# Values estimated by a neural network for known or invented materials

According to ML-DFT (r2SCAN), Ni$_{3}$La/HfO$_{2}$ (remark: a learned potential made the glass; this method failed a lab check) has a Φ$_{m}$,eff of 3.5 eV.
At the ML-DFT (r2SCAN) level, BeTa/HfSiO$_{4}$ (remark: a learned potential made the glass; this method failed a lab check) shows a Φ$_{m}$,eff of 4.0 eV.
At the ML-DFT (r2SCAN) level, BaTi on amorphous SiO2 (remark: a learned potential made the glass; this method failed a lab check) shows a Φ$_{m}$,eff of 2.8 eV.
According to ML-DFT (r2SCAN), crystalline NbZrN$_{2}$/Al$_{2}$O$_{3}$ (remark: a learned potential made the glass; this method failed a lab check) has a Φ$_{m}$,eff of 4.1 eV.
At the ML-DFT (r2SCAN) level, crystalline Au$_{3}$W/HfSiO$_{4}$, with 4.5 interfacial O atoms per nm² (remark: a learned potential made the glass; this method failed a lab check) shows a Φ$_{m}$,eff of 5.7 eV.
At the ML-DFT (r2SCAN) level, Pt3Ta on amorphous SiO2 (remark: a learned potential made the glass; this method failed a lab check) shows a Φ$_{m}$,eff of 4.7 eV.
At the ML-DFT (r2SCAN) level, crystalline HfWC$_{2}$/ZrO$_{2}$ (remark: a learned potential made the glass; this method failed a lab check) shows a Φ$_{m}$,eff of 3.9 eV.
At the ML-DFT (r2SCAN) level, Ti$_{3}$Ag/Al$_{2}$O$_{3}$, with 4.5 interfacial O atoms per nm² (remark: a learned potential made the glass; this method failed a lab check) shows a Φ$_{m}$,eff of 3.8 eV.
According to ML-DFT (r2SCAN), HfAl/SiO$_{2}$ (remark: a learned potential made the glass; this method failed a lab check) has a Φ$_{m}$,eff of 3.9 eV.
At the ML-DFT (r2SCAN) level, largely disordered AlPt/HfSiO$_{4}$ (remark: a learned potential made the glass; this method failed a lab check) shows a Φ$_{m}$,eff of 4.3 eV.
At the ML-DFT (r2SCAN) level, crystalline Ru$_{3}$Ti/HfO$_{2}$ (remark: a learned potential made the glass; this method failed a lab check) shows a Φ$_{m}$,eff of 4.3 eV.
At the ML-DFT (r2SCAN) level, IrNb/ZrO$_{2}$, with 7 interfacial O atoms per nm² (remark: a learned potential made the glass; this method failed a lab check) shows a Φ$_{m}$,eff of 4.4 eV.
According to ML-DFT (r2SCAN), MgNi on amorphous ZrO2 (remark: a learned potential made the glass; this method failed a lab check) has a Φ$_{m}$,eff of 3.6 eV.
According to ML-DFT (r2SCAN), Cd$_{3}$Ga/SiO$_{2}$ (remark: a learned potential made the glass; this method failed a lab check) has a Φ$_{m}$,eff of 3.9 eV.
According to ML-DFT (r2SCAN), Mo$_{3}$V/HfO$_{2}$, with 2 interfacial O atoms per nm² (remark: a learned potential made the glass; this method failed a lab check) has a Φ$_{m}$,eff of 4.0 eV.
At the ML-DFT (r2SCAN) level, Tl$_{3}$Y/ZrO$_{2}$ (remark: a learned potential made the glass; this method failed a lab check) shows a Φ$_{m}$,eff of 3.6 eV.
At the ML-DFT (r2SCAN) level, crystalline MoAlN$_{2}$/SiO$_{2}$ (remark: a learned potential made the glass; this method failed a lab check) shows a Φ$_{m}$,eff of 3.4 eV.
At the ML-DFT (r2SCAN) level, largely disordered TaLa on amorphous ZrO2 (remark: a learned potential made the glass; this method failed a lab check) shows a Φ$_{m}$,eff of 3.5 eV.
According to ML-DFT (r2SCAN), Mg$_{3}$Ca/Al$_{2}$O$_{3}$ (remark: a learned potential made the glass; this method failed a lab check) has a Φ$_{m}$,eff of 3.3 eV.
At the ML-DFT (r2SCAN) level, largely disordered ZnZr/Al$_{2}$O$_{3}$ (remark: a learned potential made the glass; this method failed a lab check) shows a Φ$_{m}$,eff of 3.7 eV.
At the ML-DFT (r2SCAN) level, Ta$_{3}$Ti/Al$_{2}$O$_{3}$ (remark: a learned potential made the glass; this method failed a lab check) shows a Φ$_{m}$,eff of 3.8 eV.
At the ML-DFT (r2SCAN) level, crystalline Hf$_{3}$ZrC$_{4}$/SiO$_{2}$ (remark: a learned potential made the glass; this method failed a lab check) shows a Φ$_{m}$,eff of 4.4 eV.
At the ML-DFT (r2SCAN) level, RhV/ZrO$_{2}$ (remark: a learned potential made the glass; this method failed a lab check) shows a Φ$_{m}$,eff of 4.2 eV.
At the ML-DFT (r2SCAN) level, AlPb/SiO$_{2}$ (remark: a learned potential made the glass; this method failed a lab check) shows a Φ$_{m}$,eff of 4.0 eV.